Machine-learning estimates, not calculations

compound  symmetry  case  theory  result
monoclinic HfO2  P21/c  complex of C substituting for O and a Ni atom occupying a Hf site  ML-estimated HSE06  binding energy (positive if they attract) (between neutral defects) 5.72 eV
alpha-quartz SiO2  P3221  F on the O site next to a Fe_i interstitial  ML-predicted HSE06  binding energy of the complex formed via F_O(+1) + Fe_i(0) → F_O–Fe_i(+1) 1.12 eV
cubic CeO2  -  P atom occupying an O site paired with Y at a Ce site  ML-predicted HSE06  pair binding energy (P_O(+3) + Y_Ce(-1) → P_O–Y_Ce(+2)) 1.15 eV
bixbyite In2O3  -  Fe_i interstitial beside a F interstitial  ML-estimated HSE06  pair binding energy (F_i(0) + Fe_i(+2) → F_i–Fe_i(+2)) 1.03 eV
HfZrO4  Pc  Fe_Zr-S_O complex, an ordered alloy  ML-estimated HSE06  energy gain upon Fe_Zr(-3) + S_O(0) → Fe_Zr–S_O(-3) 0.88 eV
zinc-blende GaSb  F-43m  Al on the Ga sublattice immediately neighbouring an extra F atom between lattice sites  ML-HSE06  energy released by the reaction Al_Ga(0) + F_i(-1) → Al_Ga–F_i(-1) 0.18 eV
β-Ga2O3  -  nearest-neighbor pair of a Li atom at an interstitial site and Sr at a Ga site  estimated HSE06  equilibrium binding energy at the conduction band's bottom 0.6 eV
c-Si  -  interstitial F next to a H_i interstitial  surrogate HSE06  neutral binding energy 2.07 eV
3C-SiC  -  La on C's site next to Se on C's site  ML-estimated HSE06  binding energy (positive if they attract) (Fermi level at the conduction band's bottom) 0.85 eV
zinc-blende GaP  -  iodine in place of one phosphorus atom paired with a Co_i interstitial  ML-HSE06  stabilization energy of the pair in I_P(0) + Co_i(0) → I_P–Co_i(0) 0.5 eV
β-Si3N4  -  nearest-neighbor pair of substitutional Si on the N sublattice and Re in place of one Si atom  estimated HSE06  energy gain upon Re_Si(0) + Si_N(-1) → Re_Si–Si_N(-1) 1.96 eV
hexagonal La2O3  P-3m1  interstitial Mn and a single C atom replacing O on neighbouring sites  ML-HSE06  binding energy with pair and constituents neutral 1.98 eV
zinc-blende AlAs  F-43m  Hf on Al's site next to interstitial Fe  ML-estimated HSE06  binding energy associated with Hf_Al(+1) + Fe_i(+1) → Hf_Al–Fe_i(+2) -0.19 eV
sinoite (Si2N2O)  -  vacant Si site immediately neighbouring substitutional Sc on the Si site  surrogate HSE06  pair binding energy at total charge +1 2 eV
wurtzite GaN  -  nearest-neighbor pair of W replacing a Ga atom and an O atom occupying a N site  estimated HSE06  defect-pair binding energy for O_N(+1) + W_Ga(0) + e⁻ → O_N–W_Ga(0) 0.61 eV
anatase TiO2  -  Zr replacing a Ti atom beside substitutional La on the Ti sublattice  surrogate HSE06  energy gain upon La_Ti(+1) + Zr_Ti(0) → La_Ti–Zr_Ti(+1) -0.02 eV